Source of all values: a machine-learned model estimating the named method's output, not calculations or measurements. Some random noise has been added.

The ML-estimated r2SCAN prediction for the bulk-to-interface transfer energy (dopant energy at the best interface site minus that in the semiconductor) of a single F interstitial at an interface site in the WGe2/Si(111) stack (remark: an idealized interface) is -0.75 eV.
For a single B interstitial at the junction of Er5Si3 and Si(001) (remark: an idealized interface), the ML-estimated r2SCAN segregation energy per dopant atom is about -4.2 eV.
Here the energy of segregation (dopant at the optimal interface site minus dopant in the semiconductor) for interstitial Sc at the plane of contact between V3Ge and Si(110) (remark: an idealized interface) is given by ML-estimated r2SCAN as -2.4 eV.
For the amorphous TaYO4/Si(001) heterointerface hosting the Au interstitial (remark: an idealized interface; a learned potential made the glass), the interfacial segregation energy (energy at the preferred interface site, taking the semiconductor interior as zero) at the ML-estimated r2SCAN level of theory is -1.9 eV.
In the ML-estimated r2SCAN description of the Re/SiGe(110) interface with In on a host lattice site (remark: an idealized interface), the interface segregation energy is -0.5 eV.
Note that the ML-estimated r2SCAN interfacial segregation energy (energy at the preferred interface site, taking the semiconductor interior as zero) for an extra W atom between lattice sites at the interface of SiGe(110) with an overlayer of Re (hcp) (remark: an idealized interface) is about -3.04 eV.
When substitutional S placed at the Ni2P (relaxed from COD 1537576)-on-Ge(111) interface (remark: an idealized interface) is treated with ML-estimated r2SCAN, the segregation energy (final minus initial energy as the dopant leaves the semiconductor interior for the best interface site) is -2.2 eV.
The ML-estimated r2SCAN data give the best-site segregation energy for the Mg_Si substitutional defect where ReSi meets SiGe(001) (remark: an idealized interface) as -2.2 eV.
Note on a substitutional Sn atom at the interface between ZrN (rock salt) and Ge(001) (remark: an idealized interface): interfacial segregation energy (energy at the preferred interface site, taking the semiconductor interior as zero) with ML-estimated r2SCAN is -0.6 eV.
For interstitial Mn at the plane of contact between Ru and Si(110) (remark: an idealized interface), the ML-estimated r2SCAN segregation energy (negative when the best interface site is more stable than a site inside the semiconductor) is -3.26 eV.
